Surrogate-model predictions

ML-r²SCAN+rVV10 gives chromium aluminum carbide (0001) grown on rhombohedral molybdenum disulfide (0001) (remark: this method failed a lab check: work of separation) a work per unit area to separate the interface into two free surfaces of 1.87 J m-2.
ML-r²SCAN+rVV10 gives ScPt3(100) grown on hafnium nitride (100) a work per unit area to separate the interface into two free surfaces of 3.66 J m-2.
ML-r²SCAN+rVV10 gives P21/c Co2Al9(101) on C2/m HgCdO2(100) (remark: this method failed a lab check: work of separation) a work per unit area to separate the interface into two free surfaces of 2.48 J m-2.
ML-r²SCAN+rVV10 predicts that SmSI(0001) grown on germanium(100) has a work per unit area to separate the interface into two free surfaces of 0.22 J m-2.